Output of a DFT surrogate (not first-principles results).

We ran ML-r2SCAN on a learned potential's paths on V_O migration in GaSiO2 [P1, No. 1] (path: the easiest) and found that its migration barrier is 1.21 eV. We ran ML-hybrid DFT (HSE06) on BaCr2RuO6 [Ama2, No. 40] and found that its electronic permittivity is 5.04. When Li11N4H [P63mc, No. 186] is calculated with ML-DFT (r2SCAN), the mean electron effective mass is 0.45 electron masses. When BaCaO2 [I41/amd] is calculated with ML-r2SCANh, the formation energy is -2.87 eV per atom. When NiSi35C36 [P3m1, No. 156] is calculated with ML-DFT (r2SCAN), the plasma frequency is 1.63 eV. We ran ML-DFT (r2SCAN) on NaSrYH6 [P3, No. 143] and found that its hole mass is 2.01 m_e. We ran ML-r2SCAN+rVV10 on non-crystalline yttrium silicon zirconium oxide (Si/(Y+Si+Zr) = 0.27, Zr/(Y+Si+Zr) = 0.27) (remark: a learned potential made the glass) and found that its Young's modulus is 109 GPa. When La5CoAs2 [Pbam, No. 55] is calculated with ML-DFT (r2SCAN), the estimated band gap is 0.00 eV.